A fitted model's guesses (not simulated directly).

The Ga_Mg + Mg_Ga antisite pair in GaMg$_{6}$O$_{8}$ [Fm$\bar{3}$m] (charge: 0) was studied in ML-r²SCAN, where its defect formation energy E$_{form}$ of a closely spaced antisite pair equals 0.98 eV.

The (100) surface of RaSnO2 [P21/c] (from the bulk band edges) was studied in ML-HSE, where its ionization energy equals 4.87 eV.

Within ML-r²SCAN, CrCuO$_{4}$ [Cmmm] (remark: without LO-TO splitting) is found to have a maximum zone-center phonon frequency (no LO-TO splitting) of 783 cm^-1.

Within ML-r2SCAN+rVV10, Ni$_{3}$Se$_{2}$(01$\bar{1}$2) on top of ScAs(100) (remark: this method failed a lab check) is found to have a work of separation of 1.08 J/m^2.

Nb$_{2}$Sb$_{2}$S$_{5}$O$_{5}$(131) surface [Cmmm] (from the bulk band edges) was studied in ML-r²SCAN, where its ionization energy equals 5.86 eV.

AgMnTeO5 [P21/c] was studied in ML-r²SCAN, where its effective mass of a hole (m*$_{h}$) equals 5.3 m_e.

Within ML-r²SCAN, amorphous SiO2/HfO2 with an oxide layer of 75% Li and 25% Zr (remark: a learned potential made the glass; this method failed a lab check; the HfO2 is largely crystalline) is found to have a V$_{th}$ shift of -0.739 V.

Within ML-r2SCAN+rVV10, a-W$_{0.67}$B$_{0.33}$O$_{1.496}$N$_{0.672}$ (remark: a learned potential made the glass) is found to have an E of 77 GPa.

Within ML-r2SCAN with HSE06's shift, a-(Nb$_{2}$O$_{5}$)$_{0.555}$(TiO$_{2}$)$_{0.319}$(Ta$_{2}$O$_{5}$)$_{0.126}$ (remark: a learned potential made the glass; this method failed a lab check) is found to have a predicted Tauc bandgap E$_{g}$ of 4.15 eV.

Within ML-r2SCAN with HSE06 band edges, an oxygen interstitial ($\mathrm{O_{i}}$) in Be$_{2}$SrSi$_{2}$O$_{7}$ [Pmn2$_{1}$] (remark: further charges may be stable) is found to have a (+/0) thermodynamic transition level above the valence band edge of 1.20 eV.

W$_{2}$ZrN$_{4}$ [Pbcn] was studied in ML-r2SCAN+rVV10, where its effective mass of a hole (m*$_{h}$) equals 0.50 m_e.

Within ML-HSE, an oxygen dopant on a phosphorus site ($\mathrm{O_{P}}$) in FeP$_{4}$ [P2$_{1}$/c] (remark: further charges may be stable) is found to have a (+/0) thermodynamic transition level above the valence band edge of 1.12 eV.

La0.5Bi0.5GaO3/La0.5Y0.5Al0.75Lu0.25O3 on La0.5Y0.5ScO3(001) was studied in an ML model of a dielectric-dependent hybrid+SOC (remark: this method failed a lab check), where its conduction band offset of La$_{0.5}$Y$_{0.5}$Al$_{0.75}$Lu$_{0.25}$O$_{3}$ with respect to La$_{0.5}$Bi$_{0.5}$GaO$_{3}$ equals 2.23 eV.

Within ML-GGA-PBEsol, HfNZn [Cmcm] is found to have a ΔE$_{f}$ of -1.13 eV atom⁻¹.

Within ML-r2SCAN+U, NiHgF$_{4}$ [I4$_{1}$md] is found to have an average electron effective mass of 0.47 m_e.

Within ML-r²SCAN, Ni$_{6}$MgSc$_{2}$ [C2/m] is found to have a ΔE$_{f}$ of -0.31 eV atom⁻¹.

Within ML-r²SCAN, Sn$_{2}$CuZr$_{2}$ [Immm] is found to have a bare plasma frequency ω$_{pl}$ of 3.58 eV.

a-Al$_{2}$O$_{3}$ covered by crystalline Ta$_{3}$Mg was studied in ML-r²SCAN (remark: a learned potential made the glass), where its rigid work of separation equals 3.17 J/m^2.

the Ta$_{2}$C/CdSe(000$\bar{1}$) metal-semiconductor junction was studied in ML-r²SCAN, where its interfacial energy γ equals 0.55 J/m^2.

YSe$_{2}$ [I4$_{1}$/amd] was studied in ML-r²SCAN, where its G equals 24.8 GPa.

Within ML-r2SCAN+rVV10, IrInSc$_{3}$(211) surface [Pm$\bar{3}$m] is found to have a surface energy σ of 1.57 J/m^2.

Within ML-r²SCAN, Mn3Lu on amorphous Al2O3 (remark: a learned potential made the glass; this method failed a lab check) is found to have a Φ$_{m}$,eff of 3.51 eV.

amorphous Si10In12Se78 was studied in ML-r2SCAN+rVV10 (remark: a learned potential made the glass), where its formation energy per atom (E$_{form}$) equals -0.24 eV atom⁻¹.

Within ML-HSE, ZnCa$_{2}$F$_{8}$ [P$\bar{1}$] is found to have an optical permittivity ε$_{opt}$ of 2.90.

the Hf$_{2}$Si/diamond(001) metal-semiconductor junction was studied in ML-r2SCAN with HSE06 band edges (remark: this method failed a lab check), where its E$_{c}$ − E$_{F}$ at the interface equals 3.93 eV.

the La/ZnS(110) metal-semiconductor junction was studied in ML-r²SCAN, where its interfacial energy γ equals -4.85 J/m^2.

Within ML-HSE, SnGaAu$_{2}$ScTh [P3m1] is found to have a predicted bandgap of 0.08 eV.

In2GaP3 [I-4m2] was studied in ML-r2SCAN and r2SCAN+rVV10, where its low-frequency dielectric constant equals 12.3.

a-(HfO$_{2}$)$_{0.46}$(CaO)$_{0.36}$(SiO$_{2}$)$_{0.09}$(ZrO$_{2}$)$_{0.09}$ was studied in ML-r²SCAN (remark: a learned potential made the glass), where its static dielectric constant equals 15.5.

Within ML-HSE06+SOC, an In$_{0.4375}$Ga$_{0.5625}$As$_{0.5625}$P$_{0.4375}$/Ge heterostructure, strained to InP (001) (remark: this method failed a lab check) is found to have a valence band offset of In$_{0.4375}$Ga$_{0.5625}$As$_{0.5625}$P$_{0.4375}$ with respect to Ge of -0.70 eV.

CdAl$_{8}$CaSi$_{2}$N$_{12}$ [P2$_{1}$] was studied in ML-HSE, where its predicted bandgap equals 4.56 eV.

a-HfO$_{2}$ covered by BaSb was studied in ML-r²SCAN (remark: a learned potential made the glass; this method failed a lab check), where its Φ$_{m}$,eff equals 3.43 eV.